Estimates, from a fitted model

Columns: ML-estimated c lattice parameter [nm]; ML-estimated atomic volume [Å³ per atom]; ML-estimated linear expansion coefficient [10⁻⁶/K]
RbFeBr3 (P63/mmc, No. 194) is 0.585, 29.7, 29.3
Nb20.4Ru5Fe0.7Ge3.9 (P42/mnm) is 0.4662, 16.54, 7.8
AgKP2Te6 (P-31c, No. 163) is 1.431, 31.4, 21.3
ScP3 (R-3m, No. 166) is 0.986, 17.38, 10.1
TlGa(CN)4 (I41/a, No. 88) is 1.078, 20.3, 17.4
La3AlNiSe7 (P63) is 0.604, 25.1, 11.2
trirutile CuO6Ta2 is 0.882, 11.35, 5.3
Zn3As1.95Sb0.05 (I41/acd, No. 142) is 1.734, 20.5, 14.1